According to ML-HSE06 + SOC, Hg0.625Mg0.375Te/Cd0.875Mg0.125Se0.25Te0.75 on CdTe(001) (remark: this method failed a lab check) has a VBM of Hg0.625Mg0.375Te relative to Cd0.875Mg0.125Se0.25Te0.75 of 0.22 eV.